Estimates for ideal, clean interfaces

[ML-r²SCAN+rVV10] tetragonal Mo5Si3(101)/hexagonal Ta2GaC(0001): work of separation = 4.87 J/m²
[ML-r²SCAN+rVV10] P-4m2 AlInP2(100) [zincblende (110)] on P-6m2 InSe(0001): work of separation = 0.21 J/m²